Approximate values from a learned model for possibly hypothetical materials (not simulated directly):

Calculations on Ga in an interstitial position (Ga(i)) in Cu2MgSnTe4 (No. 121) with an ML model of the study of a defect (r2SCAN+rVV10, against HSE06's band edges) (remark: further charges may be stable) yield a defect formation enthalpy at mid-gap EF under the growth conditions most favourable to the defect of 1.92 eV.